Learned estimates of DFT results for possibly hypothetical materials:

RbCdSbI6 (P312) by ML-r²SCAN+rVV10 → me* 0.8 m_0
Al3In3SbPS8 (P21/m) by ML-HSE → formation enthalpy -0.8 eV/atom